Surrogate-model predictions

Formula  Symmetry  System  Theory  Remark  Result
Si  -  Sb<sub>Si</sub>-Se<sub>Si</sub>  ML-estimated HSE06  -  binding energy (positive if they attract) (between neutral defects) 0.78 eV
4H-SiC  -  C<sub>Si</sub>-Sn<sub>Si</sub>  ML-predicted HSE06  -  binding energy (positive if they attract) (between neutral defects) 0.19 eV
monoclinic ordered Hf<sub>0.5</sub>Zr<sub>0.5</sub>O<sub>2</sub>  No. 7  Ca<sub>Hf</sub>-Hf<sub>O</sub>, alloy with ordered site occupancy  ML-estimated HSE06  shallow levels aren't counted  transition level above valence band (-1/-2) 4.22 eV
orthorhombic HfO<sub>2</sub>  No. 29  complex formed by W incorporated on the Hf sublattice and an interstitial vanadium atom  ML-predicted HSE06  -  binding energy (positive if they attract) (W_Hf(+1) + vanadium_i(+2) → W_Hf–vanadium_i(+3)) 0.2 eV